These calculated values have been blurred a little, so none is exact

gallium(III) nitride, complex of Ge at the Ga position and Mn at the Ga position by approximate HSE06 → binding energy (positive if they attract) (Ge_Ga(+1) + Mn_Ga(0) → Ge_Ga–Mn_Ga(+1)) 0.26 eV
4H-SiC [P63mc], B on Si's site next to P on C's site by approximate HSE06 (remark: B_Si–P_C(0) can rearrange into a lower defect) → binding energy (positive if they attract) (Fermi level at the valence band's top) 1.4 eV
alpha-aluminum oxide, complex of Ca at the Al position and Mg at the Al position by approximate HSE06 → binding energy (positive if they attract) (between neutral defects) 0.97 eV
silicon, complex of a substitutional Bi impurity and a substitutional C impurity by approximate HSE06 → binding energy (positive if they attract) (Bi_Si(0) + C_Si(0) → Bi_Si–C_Si(0)) 0.07 eV
monoclinic hafnia, complex of Al at the Hf position and Ta at the Hf position by approximate HSE06 → binding energy (positive if they attract) (Al_Hf(-1) + Ta_Hf(+1) → Al_Hf–Ta_Hf(0)) 0.29 eV